ZrGa in contact with β-Ga2O3(100) by ML-r²SCAN -> interface energy E_int -1.06 J/m²
Ni2In3 in contact with CdSe(000-1) by ML-r²SCAN -> interface energy E_int 0.59 J/m²
Os in contact with Ga2AsP(110) by ML-r²SCAN -> interface energy E_int 1.81 J/m²
ZrCr2 in contact with Si(001), with interfacial Ca by ML-r²SCAN -> interface energy E_int -0.12 J/m²